Pd2Re in P-3m1 | ML-r2SCAN | cohesive energy: 5.3 eV/atom
Ti4W2Ge3C3 in C2/c | ML-r2SCAN | cohesive energy: 6.4 eV/atom